Properties predicted by machine learning for known or invented materials (not calculations).

compound & space group & system & method & result \\
\hline
La₃NS₃ & Pnma, #62 & at T = 300 K & ML-r2SCAN & lattice thermal conductivity (c) 1.59 W/(m K) \\
Ga₉Si₅ & P6₃/m, #176 & - & ML-r2SCAN & elastic constant (C13) 45 GPa \\
Hf₂O₆Y & P-31m, #162 & - & ML-r2SCAN & elastic constant (C11) 281 GPa \\
Al₃GePd₃Pt & R3, #146 & - & ML-r2SCAN & interband ε2 (2 eV) 23.1 \\